Calculated results with some random noise added

When a hafnium–oxygen divacancy (V_Hf–V_O) in monoclinic HfO2 is calculated with approximate HSE06 (remark: v_Hf(-4) may not be converged), the binding energy E_b for V_Hf^{4-} + V_O^{+} ⇌ (V_Hf-V_O)^{3-} (positive means attraction) is 1.92 eV.